ML-r2SCAN meta-GGA predicts that CoTaAl intermetallic (C2/m, no. 12) has a modulus of elasticity in shear of 105 GPa.

ML-r²SCAN+rVV10 predicts that the zinc beryllium telluride ZnBeTe2 (P3m1, no. 156) has a modulus of elasticity in shear of 30.0 GPa.

ML-r²SCAN+rVV10 predicts that CaCe2Bi2 intermetallic (P3m1, no. 156) has a modulus of elasticity in shear of 25.8 GPa.

ML-r2SCAN meta-GGA gives the protactinium rhenium nitride PaReN2 (C2/m, no. 12) a modulus of elasticity in shear of 125 GPa.

ML-r2SCAN meta-GGA predicts that Mg6Be9CdTe16 (P63/m) has a modulus of elasticity in shear of 22.8 GPa.

ML-r²SCAN+U predicts that Mn7Si2O18 (P4_2/mnm, no. 136) has a modulus of elasticity in shear of 151 GPa.

ML-r²SCAN+rVV10 predicts that the scandium tin telluride ScSn3Te4 (P4/mmm, no. 123) has a modulus of elasticity in shear of 25.9 GPa.

ML-r2SCAN meta-GGA predicts that NbO2Mo3 (P4/mmm, no. 123) has a modulus of elasticity in shear of 120 GPa.

ML-r2SCAN meta-GGA gives AgPtSbO6 (P-31c, no. 163) a modulus of elasticity in shear of 41.2 GPa.

ML-r²SCAN+rVV10 gives CsRbCdSiSe4 (I222, no. 23) a modulus of elasticity in shear of 10.8 GPa.

ML-r2SCAN meta-GGA gives the barium scandium hafnium oxide Ba2ScHfO6 (P-4m2, no. 115) a modulus of elasticity in shear of 75 GPa.

ML-DFT-LDA gives Sr2LiNd2Ti2Ga3O14 (P-1) a modulus of elasticity in shear of 85 GPa.

ML-r2SCAN meta-GGA gives the iron technetium silicide Fe3Tc23Si3 (R3m, no. 160) a modulus of elasticity in shear of 113 GPa.

ML-r²SCAN+rVV10 gives TaGaTe3S (Cmcm, no. 63) a modulus of elasticity in shear of 19.5 GPa.

ML-r2SCAN meta-GGA predicts that Li12V4O15(O2) (Pm, no. 6) has a modulus of elasticity in shear of 25.6 GPa.

ML-r2SCAN meta-GGA predicts that HfPd6Pt5 intermetallic (Immm, no. 71) has a modulus of elasticity in shear of 69 GPa.

ML-r²SCAN+rVV10 gives Pr4AsSe2Nb (P2/m) a modulus of elasticity in shear of 39.4 GPa.

ML-r2SCAN meta-GGA predicts that Zr3CoGe3 (C2/m) has a modulus of elasticity in shear of 84 GPa.

ML-r2SCAN meta-GGA gives BeFeMo4Pd3Rh18 (P-6m2, no. 187) a modulus of elasticity in shear of 112 GPa.

ML-r2SCAN meta-GGA gives AlBr3 (R-3c) a modulus of elasticity in shear of 18.0 GPa.

ML-r2SCAN meta-GGA predicts that Y2SrPt2 (P4/mbm) has a modulus of elasticity in shear of 20.3 GPa.

ML-r2SCAN meta-GGA predicts that ordered Hf0.5Ti0.5CuSi2 (P4mm, no. 99) has a modulus of elasticity in shear of 96 GPa.

ML-r²SCAN+rVV10 gives CuZn5 intermetallic (P6/mmm, no. 191) a modulus of elasticity in shear of 56 GPa.

ML-r2SCAN meta-GGA gives Ti5Fe4Zn (P4/mmm) a modulus of elasticity in shear of 77 GPa.

ML-r2SCAN meta-GGA predicts that Sc6Mn4Se6S3 (P2_1/m, no. 11) has a modulus of elasticity in shear of 38.3 GPa.

ML-r2SCAN meta-GGA predicts that ordered CaMg0.5Hg1.5SnS5 (P-1, no. 2) has a modulus of elasticity in shear of 17.5 GPa.

ML-r2SCAN meta-GGA predicts that Ca2Sc3Al5 intermetallic (Ibam, no. 72) has a modulus of elasticity in shear of 35.8 GPa.

ML-r2SCAN meta-GGA predicts that the bismuth mercury titanium oxide Bi2HgTiO6 (P2_1/c, no. 14) has a modulus of elasticity in shear of 39.4 GPa.

ML-r2SCAN meta-GGA gives Fe2W2O7 (Fd-3m) a modulus of elasticity in shear of 92 GPa.

ML-DFT (PBEsol) gives ThSc6Zn3Fe2 intermetallic (Im-3m, no. 229) a modulus of elasticity in shear of 38.7 GPa.

ML-r2SCAN meta-GGA predicts that Sc4Rh5Cu intermetallic (P4/mmm, no. 123) has a modulus of elasticity in shear of 62 GPa.

ML-r2SCAN meta-GGA predicts that Be3Al (Cmcm) has a modulus of elasticity in shear of 81 GPa.